Machine-learning estimates, not calculations

Calculations on an Y atom occupying a Zr site paired with a Li interstitial in monoclinic ZrO2 with surrogate HSE06 yield a binding energy associated with Y_Zr(0) + Li_i(+1) → Y_Zr–Li_i(+1) of 0.16 eV.
Calculations on a complex of As on the O sublattice and Na substituting for La at nearest-neighbour separation in hexagonal La2O3 with ML-estimated HSE06 yield a reaction energy gain for As_O(+5) + Na_La(0) → As_O–Na_La(+5) of 3.55 eV.
Calculations on the N_O substitutional defect next to Cd at a site normally held by Cu in Cu2O [Pn-3m] with estimated HSE06 yield a binding energy for Cd_Cu(+1) + N_O(-1) → Cd_Cu–N_O(0) of 1.02 eV.
With estimated HSE06, we obtain for the first-neighbour pair formed by Mn substituting for Al and Sc occupying one Al site in wurtzite AlN a binding energy (positive if they attract) (Mn_Al(+1) + Sc_Al(0) → Mn_Al–Sc_Al(+1)) of 0.1 eV.
Calculations on the 1NN complex of the Cl-on-Si substitution with the S_Si substitutional defect in diamond cubic Si with ML-estimated HSE06 yield a pair binding energy at total charge +1 of 2.76 eV.
Calculations on the Y interstitial in the +1 charge state in SiC (4H) with ML-r2SCAN yield a rate-limiting migration barrier of 2.42 eV.
With surrogate HSE06, we obtain for one Hf atom in place of a host Al atom next to the Se-on-O substitution in sapphire (Al2O3) (remark: shallow levels aren't counted) a thermodynamic +2/+1 level above the valence band of 1.44 eV.
Calculations on La on the Ga site paired with Zn on the Ga site in beta-Ga2O3 [C2/m] with ML-predicted HSE06 (remark: shallow levels aren't counted) yield a 0/-1 ionization level above the VBM of 1.19 eV.
With surrogate HSE06, we obtain for the Na_Ga-C_i pair in zinc-blende GaAs (remark: shallow levels aren't counted) a 0/-1 transition level relative to the CBM (downward) of 0.62 eV.
With surrogate r2SCAN, we obtain for the interstitial Sr atom, q = +2 in quartz-type GeO2 a hopping barrier for long-range diffusion of 0.38 eV.
With ML-estimated HSE06, we obtain for Si on Y's site next to Ti on Y's site in cubic Y2O3 (remark: shallow levels aren't counted) a ε(-1/-2) − E_V of 5.16 eV.
With surrogate HSE06, we obtain for the I-on-O substitution adjacent to a single C atom replacing O in ceria (CeO2) [Fm-3m] (remark: shallow levels aren't counted) a CBM-referenced depth of ε(+1/-1) of 0.74 eV.